{"formula": "tetragonal Rb2CaH4 (001) on top of tetragonal TlInSe2 (100), lattice match 4", "xc": "ML-r²SCAN+rVV10", "remark": "this method failed a lab check", "work of separation [J m-2]": 0.16}
{"formula": "Fm-3m Al(110) on Fm-3m Cs2ZrCl6(110)", "xc": "ML-r²SCAN+rVV10", "remark": "this method failed a lab check", "work of separation [J m-2]": 0.20}
{"formula": "orthorhombic Fe3Al2Si4 (010) on top of hexagonal WC (11-20), lattice match 4", "xc": "ML-r²SCAN+rVV10", "remark": "this method failed a lab check", "work of separation [J m-2]": 4.31}
{"formula": "cubic ZrMo2 (110) on top of scheelite-type HfGeO4 (001)", "xc": "ML-r²SCAN+rVV10", "remark": "this method failed a lab check", "work of separation [J m-2]": 2.92}
{"formula": "α-Ga (100) on top of trirutile MgSb2O6 (100)", "xc": "ML-r²SCAN+rVV10", "remark": "this method failed a lab check", "work of separation [J m-2]": 1.53}
{"formula": "trigonal SrMg2As2 (0001) on top of B2 TbMg (110)", "xc": "ML-r²SCAN+rVV10", "remark": "this method failed a lab check", "work of separation [J m-2]": 1.43}
{"formula": "Fm-3m Pt(111) on Pm-3m TiFe(111)", "xc": "ML-r²SCAN+rVV10", "remark": "this method failed a lab check", "work of separation [J m-2]": 5.53}
{"formula": "fcc Pt (100) on top of rhombohedral B6As (10-11)", "xc": "ML-r²SCAN+rVV10", "remark": "this method failed a lab check", "work of separation [J m-2]": 4.28}
{"formula": "tetragonal BAsO4 (100) on top of InSe (0001) (P-6m2)", "xc": "ML-r²SCAN+rVV10", "remark": "this method failed a lab check", "work of separation [J m-2]": 0.15}
{"formula": "hexagonal AlB2 (10-11) on top of sulvanite-type Cu3TaTe4 (110)", "xc": "ML-r²SCAN+rVV10", "remark": "this method failed a lab check", "work of separation [J m-2]": 0.80}
{"formula": "rhombohedral KDyS2 (0001) on top of cubic TiN (100)", "xc": "ML-r²SCAN+rVV10", "remark": "this method failed a lab check", "work of separation [J m-2]": 0.25}
{"formula": "Pbca ZnAs(010) on P4mm PbTiO3(210)", "xc": "ML-r²SCAN+rVV10", "remark": "this method failed a lab check", "work of separation [J m-2]": 0.88}
{"formula": "tetragonal Sn (101) on top of β-PbF2 (111)", "xc": "ML-r²SCAN+rVV10", "remark": "this method failed a lab check", "work of separation [J m-2]": 0.41}
{"formula": "D03 Fe3Si (110) on top of C49 ZrSi2 (021)", "xc": "ML-r²SCAN+rVV10", "remark": "this method failed a lab check", "work of separation [J m-2]": 3.45}
{"formula": "Pmn21 Cu2ZnSiS4(010) on P31c Si3N4(10-10)", "xc": "ML-r²SCAN+rVV10", "remark": "this method failed a lab check", "work of separation [J m-2]": 1.13}
{"formula": "orthorhombic MgSiN2 (100) on top of tetragonal BaHI (001)", "xc": "ML-r²SCAN+rVV10", "remark": "this method failed a lab check", "work of separation [J m-2]": 0.37}